Surrogate-model predictions

estimated r2SCAN+rVV10 gives P4/mmm FePd(101) on I4/mcm Cr5B3(001) a W_sep of 4.8 J/m².
estimated r2SCAN+rVV10 predicts that a film of hexagonal LaGa2(0001) on trigonal Ti2O(01-11) has a W_sep of 2.57 J/m².
estimated r2SCAN+rVV10 predicts that I-4 Ni3P(110) on F-43m BN(110) (remark: this method failed a lab check: work of separation) has a W_sep of 1.08 J/m².
estimated r2SCAN+rVV10 predicts that Fm-3m Au(111) on I4/mmm TiGa3(001) has a W_sep of 2.77 J/m².
estimated r2SCAN+rVV10 predicts that Zr-terminated CaZrO3(010) with a TiAl(101) overlayer (remark: this method failed a lab check: a work of adhesion's change between two substrates) has a W_sep of 1.85 J/m².
estimated r2SCAN+rVV10 gives a film of hexagonal Dy(10-10) on cubic YZn(100) a W_sep of 2.47 J/m².
estimated r2SCAN+rVV10 gives a film of cubic TaN(100) on hexagonal SrP(10-10) (remark: this method failed a lab check: work of separation) a W_sep of 1.58 J/m².
estimated r2SCAN+rVV10 predicts that Fd-3m SrPd2(100) on Fm-3m Li2Te(111) (remark: this method failed a lab check: work of separation) has a W_sep of 1.03 J/m².